Estimated by a model fitted to DFT

We ran ML-r²SCAN+rVV10 on Fm-3m Rh(111) on Fm-3m InTe(110) and found that its work of separation per unit area is 2.2 J m⁻².
We ran ML-r²SCAN+rVV10 on NaBr(110) with a Sr3SiO(100) overlayer and found that its work of separation per unit area is 0.5 J m⁻².
We ran ML-r²SCAN+rVV10 on the interface between Sr(111) and Pd-terminated delafossite-type PdCoO2(0001) (remark: this method has passed no lab check, and failed one on pairs that react) and found that its interface separation energy is 2.9 J m⁻².
When MgS(100) with a Ba2ZnN2(101) overlayer is calculated with ML-r²SCAN+rVV10, the work of separation per unit area is 0.4 J m⁻².
We ran ML-r²SCAN+rVV10 on Cr2AlC(0001) with a FePt(001) overlayer and found that its work of separation per unit area is 5.9 J m⁻².
When WS2(0001) with a ZnSe(110) overlayer is calculated with ML-r²SCAN+rVV10, the work of separation per unit area is 0.2 J m⁻².
We ran ML-r²SCAN+rVV10 on B6As(10-11) with a SrBiO3(10-1) overlayer and found that its work of separation per unit area is 3.7 J m⁻².
We ran ML-r²SCAN+rVV10 on BAs(100) with a cubic NbN(100) overlayer (remark: this method failed a lab check: work of separation) and found that its work of separation per unit area is 1.9 J m⁻².
We ran ML-r²SCAN+rVV10 on ZnSiAs2(100) with a ZrSi2(010) overlayer (remark: this method failed a lab check: work of separation) and found that its work of separation per unit area is 1.9 J m⁻².
We ran ML-r²SCAN+rVV10 on Ta2GaC(0001) with a K(111) overlayer and found that its work of separation per unit area is 1.1 J m⁻².
When Pbam Ru5Si3(010) on I41/a SrMoO4(001) is calculated with ML-r²SCAN+rVV10 (remark: this method failed a lab check: work of separation), the work of separation per unit area is 1 J m⁻².
When Nb(110) on TiSi2(111) (C49 structure) is calculated with ML-r²SCAN+rVV10 (remark: this method has passed no lab check, and failed one on pairs that react), the interface separation energy is 3.7 J m⁻².
We ran ML-r²SCAN+rVV10 on KPrO2(10-14) with a ZnTe(110) overlayer and found that its work of separation per unit area is 0.4 J m⁻².
When Ag2ZnSnS4(001) with a ZnSiAs2(100) overlayer is calculated with ML-r²SCAN+rVV10, the work of separation per unit area is 0.5 J m⁻².
When InTe(100) with a ScSe(100) overlayer is calculated with ML-r²SCAN+rVV10, the work of separation per unit area is 0.9 J m⁻².
When Sb2TeSe2(0001) with a LiI(111) overlayer is calculated with ML-r²SCAN+rVV10, the work of separation per unit area is 0.3 J m⁻².
We ran ML-r²SCAN+rVV10 on the interface between Li(110) and SrO-terminated cubic perovskite-type SrTiO3(001) (remark: this method failed a lab check: a work of adhesion's change between two substrates) and found that its interface separation energy is 0.9 J m⁻².
We ran ML-r²SCAN+rVV10 on HfPdSn(110) with a BiAlO3(11-20) overlayer and found that its work of separation per unit area is 2.4 J m⁻².
When OsAs2(010) with a CoB(001) overlayer is calculated with ML-r²SCAN+rVV10 (remark: this method failed a lab check: work of separation), the work of separation per unit area is 3 J m⁻².
When SrTl(110) with a TaB(010) overlayer is calculated with ML-r²SCAN+rVV10, the work of separation per unit area is 2.6 J m⁻².
We ran ML-r²SCAN+rVV10 on CoCr2O4(110) with a Rb2Se(110) overlayer and found that its work of separation per unit area is 1.2 J m⁻².
When hexagonal BN(0001) with a Cs2TeBr6(111) overlayer is calculated with ML-r²SCAN+rVV10, the work of separation per unit area is 0.2 J m⁻².
When Fm-3m ThSe(100) on Im-3m V(111) is calculated with ML-r²SCAN+rVV10, the work of separation per unit area is 2.4 J m⁻².
We ran ML-r²SCAN+rVV10 on TiSi2(010) [Fddd] with a CuAu(001) overlayer and found that its work of separation per unit area is 3.2 J m⁻².